Estimates for ideal, clean interfaces

[ML-predicted r2SCAN+rVV10] Ac2O3(0001)/Ca2Pt3O8(0001) stack: work of separation = 1.72 J/m^2
[ML-predicted r2SCAN+rVV10] YPd3(111)/CaCO3(0001) stack (remark: this method failed a lab check: work of separation): work of separation = 0.82 J/m^2
[ML-predicted r2SCAN+rVV10] HfGeTe4(010)/MoO3(100) stack: work of separation = 0.25 J/m^2
[ML-predicted r2SCAN+rVV10] Im-3m Li(100) on R-3m GaGeTe(0001) (remark: this method failed a lab check: work of separation): work of separation = 1.5 J/m^2